# Output of a DFT surrogate for known or invented materials (not simulated directly)

At the ML-r²SCAN level, tetragonal Ag2BeSiTe4 (I-42m) shows an estimated E_gap of 0.34 eV.
According to ML-r²SCAN, triclinic Nb7Tc (P1) has an estimated E_gap of 0.00 eV.
According to ML-r2SCAN+rVV10, monoclinic Cs3YAc2S6 (C2/m) has an estimated E_gap of 2.83 eV.
According to ML-r²SCAN, hexagonal Ba5Ga5Bi (P-6m2) has an estimated E_gap of 0.00 eV.